CaNiSnO4 (P4122), (110) surface
functional: ML-r2SCAN
ionization potential: 4.56 eV

CuAl2O2(AsO4) (C2/c, no. 15), (021) surface
functional: ML-r2SCAN
ionization potential: 5.72 eV

Li6Zr2Zn5N8 (Pna21), (100) surface
functional: ML-r2SCAN
ionization potential: 3.95 eV

β-C3N4, (12-30) surface
functional: ML-r2SCAN
ionization potential: 6.93 eV

CuB3P2Se2 (P-4m2, no. 115), (114) surface
functional: ML-r2SCAN
ionization potential: 5.16 eV

Mg2AsTe2 (C2/m, no. 12), (001) surface
functional: ML-r2SCAN
ionization potential: 5.01 eV

HfTeSe4 (P2/m, no. 10), (100) surface
functional: ML-r2SCAN+rVV10
ionization potential: 5.80 eV

NiO (P6_3/mmc, no. 194), (10-11) surface
functional: ML-r2SCAN
ionization potential: 4.77 eV

CsKRbAsO4 (I-4m2, no. 119), (100) surface
functional: ML-r2SCAN
ionization potential: 4.98 eV

Ca2NbO4Br (Pbcm, no. 57), (111) surface
functional: ML-r2SCAN
ionization potential: 6.08 eV

Rb3FeO3 (P2_1/c, no. 14), (11-1) surface
functional: ML-r2SCAN
ionization potential: 2.03 eV

Cs2TlSb7 (P-1, no. 2), (010) surface
functional: ML-r2SCAN+rVV10
ionization potential: 3.71 eV

CaMn2N3 (P2/c, no. 13), (110) surface
functional: ML-r2SCAN
ionization potential: 3.01 eV

Y2ZnSe4 spinel, (110) surface
functional: ML-r2SCAN
ionization potential: 5.51 eV

Cs2Bi2V2CrO12 (C2/c), (010) surface
functional: ML-PBEsol
ionization potential: 5.78 eV

Na3YSi6O15 (C2/m, no. 12), (401) surface
functional: ML-r2SCAN
ionization potential: 5.95 eV

AgGeSiP3 (Cc, no. 9), (021) surface
functional: ML-r2SCAN
ionization potential: 5.25 eV

Lu2Mo3O12 (C2/c, no. 15), (010) surface
functional: ML-r2SCAN+U
ionization potential: 8.33 eV

Al2ZrO5 (Pbam), (100) surface
functional: ML-r2SCAN
ionization potential: 7.07 eV

AlCd2Hg4Te6S (Cc), (010) surface
functional: ML-r2SCAN
ionization potential: 5.28 eV

CaGeO4 (P-1, no. 2), (11-1) surface
functional: ML-r2SCAN+rVV10
ionization potential: 6.15 eV

ZnZrF6 (R-3), (01-12) surface
functional: ML-r2SCAN
ionization potential: 10.02 eV

BaSm2MnHNO2F2 (R3m), (01-12) surface
functional: ML-r2SCAN
remark: 4f levels left out
ionization potential: 3.01 eV

Bi5Al3Cl12 (R-3c, no. 167), (21-31) surface
functional: ML-r2SCAN+rVV10
ionization potential: 6.16 eV